According to ML-r²SCAN, a-Sr₂₅Ge₂₃Sb₁₅Se₃₇ (remark: a learned potential made the glass) has a total dielectric constant (electronic + ionic) of 20.2. At the ML-HSE06 level, a cerium-for-germanium substitution in GeS (space group Pnma) (remark: further charges may be stable) shows an acceptor ionization energy (0/-1) of 1.53 eV. According to ML-r2SCAN+rVV10 with HSE06 band edges, P63/mmc Zr(0001) on Pbca ZnAs(100) (remark: this method failed a lab check) has an electron barrier height of 0.70 eV. According to ML-r2SCAN+rVV10, the (101) facet of SnLiKTe₂ (space group Pnma) has an IP of 3.93 eV. According to ML-r2SCAN+rVV10 on a learned potential's paths, migration of the silver interstitial in In₃AgAs₂Se₂ (space group P4̄m2) (ion charge: 1, path: the easiest) has a diffusion barrier of 0.20 eV. According to ML-r2SCAN with HSE06 band edges, Gd on Mo's site in RbGdMo2O8 (space group Pbcn) (in the growth that favours it most) (remark: further charges may be stable) has a defect formation energy E^f for a mid-gap Fermi level of 4.46 eV. At the ML-RPBE level, the (201) facet of Ag₃PdSr₂ (space group Cm) shows a ΔE_C (RPBE) of 3.83 eV. At the ML-r²SCAN level, a Nb₃Ti electrode on Al₂O₃ (remark: a learned potential made the glass) shows an unrelaxed work of adhesion of 3.23 J/m2. According to ML-r2SCAN+rVV10, Ca₄PbTe₅ (space group I4/mmm) has a ΔHf of -1.64 eV/atom. At the ML-r²SCAN level, the (301) facet of Ir₅Ni₄ (space group I4/mmm) shows an E_ads(O) from r2SCAN of 0.10 eV. At the ML-r2SCAN with HSE06 band edges level, O on F's site in ZnPtF6 (space group R-3) (in the growth that favours it most) (remark: further charges may be stable) shows a defect formation energy E^f for a mid-gap Fermi level of 1.63 eV. At the ML-r2SCAN+rVV10 with HSE06 band edges level, Cr_Ga in BGa₂As₃ (space group Cc) (growth conditions most conducive to defect formation) (remark: further charges may be stable) shows a defect formation energy E^f for a mid-gap Fermi level of 1.36 eV. According to ML-r²SCAN, a-Sn₄₈Ge₂₁As₂₆Te₅ (remark: a learned potential made the glass) has a total dielectric constant (electronic + ionic) of 28.7. At the ML-r²SCAN level, Sn₆Co₇Ti₄ (space group Im3̄m) shows a predicted energy band gap of 0.00 eV. At the ML-r²SCAN level, BiAlCa (space group F4̄3m) shows a predicted energy band gap of 0.09 eV. At the ML-r2SCAN with HSE06 band edges level, Y_Al in aluminium nitride (space group P6₃mc) (growth conditions most conducive to defect formation) (remark: further charges may be stable) shows a defect formation energy E^f for a mid-gap Fermi level of 2.07 eV.